Within ML-r2SCAN, Hf2TiN3(10-16) surface (space group P-3m1) is found to have a work function of 2.56 eV.
Within ML-r2SCAN+D4, NbS2(20-1) surface (space group C2/m) is found to have a work function of 5.69 eV.
CuAl2Cl8 (space group P21/c) was studied in ML-r2SCAN+U+rVV10, where its electron effective mass equals 27.7 m_e.
Within ML-r2SCAN+U, Cu2Nb2O7 (space group C2/c) is found to have a bulk modulus of 78 GPa.
Cs4CdGa12Sb6P4 (space group I-43m) was studied in ML-r2SCAN, where its bulk modulus equals 52 GPa.
Within ML-r2SCAN+rVV10, C14H18N2O4S (space group P-1) is found to have a bulk modulus of 13.4 GPa.
amorphous As51Sn30Zr19 oxide was studied in ML-r2SCAN+rVV10 (remark: a learned potential made the glass), where its formation energy equals -2.02 eV/atom.
Within ML-r2SCAN+rVV10, a Pt (001)/HfSi (210) stack (remark: this method failed a lab check) is found to have a work of separation of 4.98 J/m².